Neural-network predictions for materials that may not exist (not simulated directly).

According to ML-hybrid DFT (HSE06), amorphous Si69Al17Sc14 oxynitride with 24% N (remark: a learned potential made the glass) has an estimated gap with tail states of 4.46 eV. At the ML-r2SCAN+rVV10 level, 1L-PdS2 on a PtTe electrode shows an energy per unit area to separate the interface into unrelaxed slabs of 0.32 J/m2. At the ML-DFT (r2SCAN) level, GdBiTeO2 (space group No. 42) shows a G-modulus of 30.4 GPa. At the ML-r2SCAN+rVV10 with HSE06 band edges level, the TeO2(100) [P41212]/MgTiO3(10-14) [R-3] interface shows a valence band lineup (TeO2 measured from MgTiO3) of 1.23 eV.